Neither calculated nor measured, every value below is a machine-learned model's estimate of what the named method would find. Some random noise has been added.

Evaluating the binding energy (neutral defects, positive if bound) for Au incorporated on the Ge sublattice adjacent to Ru incorporated on the Ge sublattice in α-quartz GeO₂ (P3₁21) with estimated DFT-HSE06 gives 2.2 eV.
Result for an interstitial vanadium atom placed at the Mg-on-SiGe(100) interface (remark: an idealized interface), estimated DFT-r2SCAN level, best-site segregation energy (interface minus semiconductor interior): -2.3 eV.
Modelling vanadium substituting for Ga complexed with La substituting for Ga in InGaZnO4 (indium gallium zinc oxide) (P2/m, ordered alloy structure) with estimated DFT-HSE06, one finds that the binding energy (positive if they attract) (between neutral defects) is 0.77 eV.
Applied to interstitial Cl at the Si(100) face beneath a layer of ZrW2 (remark: an idealized interface), estimated DFT-r2SCAN gives the segregation energy (minimum dopant energy over interface sites minus its energy within the semiconductor) as about -3.87 eV.
Within the estimated DFT-HSE06 approximation, the neutral-interstitial binding energy for interstitial Pt trapped by the vacancy-dopant cluster Ge2V in silicon-I takes the value 5.0 eV.
For a Nb-for-Ti substitution adjacent to a Si-for-O substitution in rutile TiO₂ (#136), estimated DFT-HSE06 gives the complex binding energy (> 0 is attractive) for neutral defects as about 0.19 eV.
